Surrogate-model predictions

## rhombohedral LiO3Ta, interstitial Be (Be_{i}) diffusion, q = +2
ML-predicted DFT-HSE06 results
migration barrier: 1.06 eV

## ZnTe in F-43m, Mn migration by the interstitial mechanism, zinc-blende, charge 0
ML-estimated DFT-r2SCAN results
migration barrier: 0.47 eV

## bixbyite In2O3, interstitial Al (Al_{i}) diffusion, q = +1
estimated DFT-r2SCAN results
migration barrier: 1.32 eV

## zinc-blende SZn, Nb–vacancy pair moving on the Zn sublattice, q = +1
ML-DFT-r2SCAN results
migration barrier: 1.78 eV

## zircon-type HfO4Si, P–vacancy pair moving on the O sublattice, q = +1
ML-DFT-r2SCAN results
migration barrier: 2.53 eV

## rutile O2Sn, interstitial Cr (Cr_{i}) diffusion, q = +2
ML-DFT-r2SCAN results
migration barrier: 0.83 eV

## Si, interstitial Zr (Zr_{i}) diffusion, q = +1
estimated DFT-r2SCAN results
migration barrier: 2.36 eV

## Sc2O3 in Ia-3, Lu migration by the interstitial mechanism, bixbyite, charge +3
surrogate DFT-HSE06 results
migration barrier: 2.11 eV

## corundum Al2O3, interstitial Te (Te_{i}) diffusion, q = +6
ML-predicted DFT-r2SCAN results
migration barrier: 4.96 eV

## ordered ferroelectric HfO4Zr, interstitial Y (Y_{i}) diffusion, q = +3
estimated DFT-r2SCAN results
migration barrier: 2.37 eV

## bixbyite O3Y2, interstitial N (N_{i}) diffusion, q = -1
ML-DFT-HSE06 results
migration barrier: 1.68 eV

## InP, Mn–vacancy pair moving on the In sublattice, q = -4
ML-DFT-HSE06 results
migration barrier: 1.83 eV